Machine-learned estimates follow: all values approximate what the named method would give, and none is a calculation or measurement. Some random noise has been added.

According to ML-HSE06, the pair binding energy (energy of the isolated neutral defects minus that of the neutral pair) for a single Hf interstitial directly beside the Mn interstitial in Si (Fd-3m) equals 1.3 eV.
Within ML-HSE06, the pair binding energy for Se substituting for Ge and Cl occupying one Ge site on neighbouring sites in germanium (remark: all defects neutral) comes to 1.9 eV.
The neutral-pair binding energy (positive when the pair is more stable than its separate neutral parts) for Se substituting for Ge with one Zr atom in place of a host Ge atom as its nearest neighbour in SiGe, ordered as zinc blende (the real alloy is random), according to ML-HSE06, is 1.29 eV.
The incremental interstitial binding energy for the H interstitial bound to the Mg4V cluster in germanium (remark: all defects neutral), according to ML-HSE06, is about 2.77 eV.
With ML-HSE06, the association energy (energy released on pairing, with all species neutral) for the 1NN complex of substitutional Au on the Ge site with Ba substituting for Ge in SiGe (F-43m) is about 0.8 eV.
ML-HSE06 predicts the interstitial-to-cluster binding energy for Fe at an interstitial site bound to the dopant-decorated vacancy Sb2V in germanium (remark: all defects neutral) to be 2.8 eV.
The ML-HSE06 prediction for the pairwise binding energy of a single Si vacancy with N at a site normally held by Ge as its nearest neighbour in SiGe (remark: all defects neutral) is 2.4 eV.
For the neutral-pair binding energy (positive when the pair is more stable than its separate neutral parts) of a defect pair in germanium with one Hf atom in place of a host Ge atom next to substitutional Pd, ML-HSE06 yields 1.65 eV.
For the incremental interstitial binding energy for the B interstitial trapped by a monovacancy with three Ge substituted in its first shell in Si (remark: all defects neutral), the ML-HSE06 value is about 7.0 eV.
For the dopant-decorated vacancy BiMgV in silicon, ML-HSE06 gives the total binding energy (energy released on assembling the neutral cluster from isolated neutral defects) as about 4.4 eV.
The ML-HSE06 result for the trapping energy (energy released when the neutral cluster binds one more neutral interstitial) of a vacancy with two Mg on neighbouring lattice sites in Ge with the Ta interstitial attached is 1.9 eV.
At the ML-HSE06 level, the neutral-pair binding energy (positive when the pair is more stable than its separate neutral parts) for the nearest-neighbour pair of a single Nb interstitial and Sc at a site normally held by Ge in SiGe (F-43m) is 1.52 eV.
Modelling SiGe (F-43m) containing substitutional Al on the Ge site and F on the Ge sublattice as nearest neighbours with ML-HSE06, one finds that the binding energy (neutral pair relative to its separate neutral parts, positive if bound) is 1.0 eV.
Checked the ML-HSE06 trapping energy (energy released when the neutral cluster binds one more neutral interstitial) for an interstitial H atom attached to a vacant site bordered by two Te in substitutional positions in germanium and got about 2.0 eV.
The value we adopt for the ML-HSE06 pair stabilization energy (energy saved by combining two neutral defects into a neutral complex) of H at a site normally held by Ge adjacent to Bi substituting for Ge in Ge (Fd-3m) is 2.2 eV.
Going by ML-HSE06, the pair binding strength (energy by which the neutral pair lies below its separate neutral constituents) for the nearest-neighbour pair of a substitutional Ti atom and In occupying one Ge site in Ge should be 0.0 eV.
If you need the trapping energy (energy released when the neutral cluster binds one more neutral interstitial) for a monovacancy with one N substituted in its first shell in germanium after capturing one Pd atom in an interstitial position, ML-HSE06 gives 3.0 eV.
